compound & symmetry & method & bulk modulus K [GPa] \\
\hline
Ba6Mg2MnHfMo2O18 & Immm & ML-r2SCAN meta-GGA & 143 \\